{"compound": "Mg (10-10)/single-layer SnO contact", "method": "ML-r²SCAN+rVV10 with HSE06 band edges", "remark": "this method failed a lab check", "electron injection barrier [eV]": 1.48}
{"compound": "IrAg3Y3Ca5", "space_group": "P3m1", "method": "ML-r²SCAN+rVV10", "bulk elastic modulus [GPa]": 35.6}
{"compound": "NiAs2/3C-SiC (110) interface", "method": "ML-r²SCAN with HSE06 band edges", "remark": "this method failed a lab check", "electron injection barrier [eV]": 0.60}
{"compound": "Ti3Pd2AuZn3", "space_group": "P-62m", "method": "ML-r2SCAN", "ħω_p [eV]": 2.29}
{"compound": "Pb14Ru7Fe4Cr3Hf42", "space_group": "Pm", "method": "ML-r2SCAN", "estimated band-gap energy [eV]": 0.00}
{"compound": "BeSe", "space_group": "P6_3mc", "system": "Sb_{Se}", "method": "ML-DD-RSH-CAM", "remark": "further charges may be stable", "(+/0) charge transition level above the VBM [eV]": 0.86}
{"compound": "In0.25Ga0.75As0.75Sb0.25/InGaAs (25% In) heterojunction, pseudomorphic on InP(001)", "method": "ML-HSE06 with spin–orbit coupling", "remark": "this method failed a lab check", "barrier height for electrons going from In0.25Ga0.75As0.75Sb0.25 to In0.25Ga0.75As [eV]": -0.10}
{"compound": "CsSiH3S", "space_group": "P2_1/c", "method": "ML-HSE06", "formation energy from the elements [eV per atom]": -0.49}
{"compound": "monolayer GaTe on Ti(0001)", "method": "ML-r²SCAN+rVV10 with HSE06 band edges", "remark": "this method failed a lab check", "electron injection barrier [eV]": 0.67}
{"compound": "Sc (0001)/single-layer PtTe2 contact", "method": "ML-r²SCAN+rVV10 with HSE06 band edges", "remark": "this method failed a lab check", "electron injection barrier [eV]": 1.00}
{"compound": "tetragonal AlGaAs2 (112) [zincblende (110)]/cubic NaI (110) stack, fit 3", "method": "ML-r²SCAN+rVV10 with HSE06 band edges", "barrier height for holes going from AlGaAs2 to NaI [eV]": 1.72}
{"compound": "Ta2C (0001)–Ce (111) interface", "method": "ML-r²SCAN+rVV10", "remark": "this method failed a lab check", "reversible work per unit area to separate the interface into two free surfaces [J m-2]": 3.55}
{"compound": "cubic TmMg (100) grown on cubic KTaO3 (100)", "method": "ML-r²SCAN+rVV10", "remark": "this method failed a lab check", "work per unit area to separate the interface into two free surfaces [J m-2]": 1.45}
{"compound": "Cd3TeSe2", "space_group": "Imm2", "method": "ML-r2SCAN", "G [GPa]": 14.9}
{"compound": "AsZnSnIrSbO8(011) slab", "space_group": "P2_12_12_1", "method": "an ML model of the study of adsorption in HSE06 (starting from r²SCAN's structures)", "OH adsorption energy (HSE06) [eV]": 0.24}
{"compound": "CdBeTe2(110) slab", "space_group": "Pmn2_1", "system": "from the bulk band edges", "method": "ML-r²SCAN+rVV10", "IP [eV]": 5.29}
{"compound": "GdAlFe2O6", "space_group": "Pmc21", "system": "(010) surface", "method": "an ML model of the study of adsorption in HSE06 (starting from r²SCAN's structures)", "OH adsorption energy (HSE06) [eV]": 0.85}
{"compound": "rhombohedral Bi (01-12)/rhombohedral RbLuSe2 (10-14) stack", "method": "ML-r²SCAN+rVV10 with HSE06 band edges", "remark": "this method failed a lab check", "electron injection barrier [eV]": 1.43}
{"compound": "ferroelectric orthorhombic HfO2", "system": "Nb_{Hf}", "method": "ML-PBE0", "remark": "further charges may be stable", "(0/−) charge transition level above the VBM [eV]": 4.44}
{"compound": "cubic Co2MnSn (111) grown on tetragonal Zn3P2 (101)", "method": "ML-r²SCAN+rVV10", "remark": "this method failed a lab check", "work per unit area to separate the interface into two free surfaces [J m-2]": 2.99}
{"compound": "cubic GaAs (110) grown on cubic K2O (111)", "method": "ML-r²SCAN+rVV10", "remark": "this method failed a lab check", "work per unit area to separate the interface into two free surfaces [J m-2]": 0.32}
{"compound": "HfTi5S4", "space_group": "C2/m", "method": "ML-r²SCAN+rVV10", "estimated band-gap energy [eV]": 0.00}
{"compound": "RhTe2/single-layer SnS contact", "method": "ML-r²SCAN+rVV10 with HSE06 band edges", "remark": "this method failed a lab check", "electron injection barrier [eV]": 1.53}
{"compound": "Zr3As", "space_group": "I-42m", "method": "ML-r2SCAN", "electron-phonon resistivity at 300 K [μΩ-cm]": 231}